Formula, Space group, Method, Pugh's ratio B/G
WPtIrAl, F-43m, ML-r2SCAN, 4.28
Y3Fe2O7, I4/mmm, ML-r2SCAN+U, 2.27
Ba3La3Ta2Cd2, C2/m, ML-r2SCAN, 2.22
Sc2Ni2B, Immm, ML-r2SCAN, 2.59